Surrogate-model predictions

Crystal	Functional	Remark	Work of separation per unit area [J/m^2]
Pm-3m HfRu(110) on Pn-3m SiC2N4(111)	ML-r2SCAN+rVV10	this method failed a lab check: work of separation	1.86
rock-salt InTe(111)/tetragonal PdHg(110) junction	ML-r2SCAN+rVV10	-	1.47
hexagonal NiSb(10-11)/L21 Co2FeAl(100) junction	ML-r2SCAN+rVV10	-	3.68
Fm-3m InTe(100) on P-31m Ta2N(0001)	ML-r2SCAN+rVV10	-	2.67